Within ML-r²SCAN, NaLi2VO4 in I-42m, no. 121 is found to have an effective mass of electrons in the (001) plane of 3.4 m₀.
DyHf9Zr3C2N9 in Pm-3m was studied in ML-r²SCAN, where its real dielectric function ε1(633 nm) equals -9.7.
Within ML-r2SCAN with HSE06 band edges, NbNi3 on CdTe(001) (remark: this method failed a lab check) is found to have a hole barrier height of 0.74 eV.
Within ML-HSE06, BaAlInSe4 in Cmmm, no. 65 is found to have a predicted smallest direct gap of 2.67 eV.
Within ML-r²SCAN, ScMoAg4 in F-43m, no. 216 is found to have a real dielectric function ε1(633 nm) of -4.9.
Na10Ce3Th2U5N20 in Pm, no. 6 was studied in ML-r²SCAN, where its electron m* (∥ c) equals 15.8 m₀.
Within ML-r²SCAN, K2InGaO4 in I-4, no. 82 is found to have a mean acoustic wave velocity of 2.67 km/s.
Within ML-r2SCAN shifted to the HSE06 gap, BaTaFeAsO7 in Cc, no. 9 is found to have an Abbe value of 28.8.
Y4Cu3Sn in P4/mmm was studied in ML-r²SCAN, where its ωp,max equals 3.76 eV.
Sr2Pd7ZnP3 in I-4m2, no. 119 was studied in ML-r²SCAN, where its interband imaginary permittivity ε″ at 1.25 eV equals 27.1.
Y3SeCl7 in P3m1, no. 156 was studied in ML-r2SCAN+rVV10, where its conduction-band density-of-states effective mass equals 2.8 m₀.
MgMnCrP4PdO14 in P-1, no. 2 was studied in ML-r2SCAN+U, where its elastic anisotropy (universal index) equals 1.01.